ML estimates for real and hypothetical materials:

(101)-oriented triclinic MnHf2O6 surface (P-1), from the bulk band edges by ML-DFT (r2SCAN) -> E_vac − E_VBM 7.25 eV
(10-1)-oriented monoclinic NaWTaO6 surface (P2_1/c), from the bulk band edges by ML-hybrid DFT (HSE06) -> E_vac − E_VBM 9.16 eV
(20-21)-oriented trigonal YAgTe2 surface (P-3m1), from the bulk band edges by ML-hybrid DFT (HSE06) -> E_vac − E_VBM 5.26 eV
(001)-oriented orthorhombic Ra3Sr4O7 surface (Immm), from the bulk band edges by ML-DFT (r2SCAN) -> E_vac − E_VBM 2.97 eV
LiBeAs (P4/nmm), (001) surface, from the bulk band edges by ML-DFT (r2SCAN) -> E_vac − E_VBM 3.20 eV
(211)-oriented orthorhombic Tl2GeTe3 surface (Pnma), from the bulk band edges by ML-r2SCAN+rVV10 -> E_vac − E_VBM 4.76 eV
(10-1)-oriented monoclinic CuMg2V2O8 surface (P2_1/c), from the bulk band edges by ML-DFT (r2SCAN) -> E_vac − E_VBM 7.36 eV
(100)-oriented cubic LiAu3TiTe4 surface (P-43m), from the bulk band edges by ML-hybrid DFT (HSE06) -> E_vac − E_VBM 4.74 eV
(110)-oriented orthorhombic ordered Cd0.5Zn0.5Se surface (Pmn2_1), from the bulk band edges by ML-hybrid DFT (HSE06) -> E_vac − E_VBM 6.17 eV
CaSc2Se4 (P2/m), (100) surface, from the bulk band edges by ML-r2SCAN+rVV10 -> E_vac − E_VBM 4.73 eV
(01-12)-oriented rhombohedral Mg2FeNbO6 surface (R3), from the bulk band edges by ML-hybrid DFT (HSE06) -> E_vac − E_VBM 7.19 eV
SmBO3 (R-3c), (01-18) surface, from the bulk band edges by ML-DFT (r2SCAN) (remark: 4f levels left out) -> E_vac − E_VBM 6.64 eV